Estimates, from a fitted model

# ML-estimated refractive index; ML-estimated polycrystalline Young's modulus [GPa]; ML-estimated E_g [electron volts]; ML-estimated formation enthalpy per atom [eV per atom]; ML-estimated atomic volume [Å³]
CsScO2 = 1.89 90 4.90 -3.0 18.71
Zr0.99Ti0.01ClO0.43 = 2.56 80 0.67 -2.3 19.65
Ba3GaHO4 = 1.95 78 3.99 -2.5 17.48
Ca0.22Eu1.78CoO4 = 2.28 150 2.33 -2.8 12.82
CaCu3Ti3.77Fe0.23O12 = 2.58 260 1.54 -2.6 10.06
Ca2Cs2Se3O12 = 1.59 43 4.93 -1.8 17.74
H8Pd2S3N2O12 [P213] = 1.70 31 2.60 -1.0 10.73
N2Ag12SrCl4O2 = 2.43 43 1.40 -0.36 18.48
Ag0.06Na0.94CrSi2O6 = 1.78 180 3.51 -2.8 10.53
ZrSe0.3S2.7 = 2.75 64 1.89 -1.6 21.1
RbCdCl2.8F0.2 = 1.68 35 5.17 -1.8 26.9
PdMoF6 = 1.72 38 1.97 -2.2 14.07
RbLi3(H2N)4 = 1.58 40 3.81 -0.43 10.07
Te2SnSO9 = 1.92 53 4.21 -1.4 14.28
LiLu0.99Ho0.01F4 = 1.47 90 10.92 -4.0 11.61
Sr2BaP2(H2O5)2 = 1.65 77 6.93 -2.5 11.96
(CH4)2PdF4 = 1.50 17 4.66 -0.9 9.16
K3Tl20Te13 = 3.90 27 0.44 -0.40 33.2
CaSn(AsO4)2 = 1.74 100 4.10 -2.0 13.34
tetragonal Nb0.5Ta0.5BO4 [I41/amd] = 2.25 390 4.51 -2.9 8.94
tetragonal Nb0.8Ta0.2BO4 [I41/amd] = 2.28 380 4.33 -2.9 8.92
SrAl2P2O7 = 1.57 77 6.50 -3.1 14.74